Properties predicted by machine learning:

Formula, Space group, Case, Theory, Remark, Result
YAsO4, I41/amd, "(100) surface, from the bulk band edges", ML-HSE06, -, valence band maximum below the vacuum level 9.09 eV
IrGa/InGaAs2 (001), -, -, ML-r²SCAN with HSE06 band edges, this method failed a lab check, n-type Schottky barrier height -0.05 eV
lithium titanium molybdenum nitride (LiTi7Mo15N20), P6_3/mmc, (0001) slab, ML-PBEsol, -, vacuum work function 3.89 eV
monolayer phosphorene on a Cd (10-10) electrode, -, -, ML-r²SCAN+rVV10, -, Wad (unrelaxed) 0.51 J/m^2
BaAlSc3O7, Cmme, at 300 K, ML-r²SCAN, -, lattice thermal conductivity κl in the absence of isotopic disorder 4.5 W/(m·K)
lead platinum iridium oxide (Pb4PtIr3O13), R3m, -, ML-r²SCAN, -, K0 166 GPa
"a-Si-La-O-N (cation ratio Si:La = 80:20, N/(N+O) = 0.14)", -, -, ML-r²SCAN, a learned potential made the glass, energy of formation per atom -2.78 eV atom⁻¹
lanthanum sulfide (LaS2), C2/m, -, ML-r²SCAN, -, optical permittivity ε_opt 6.04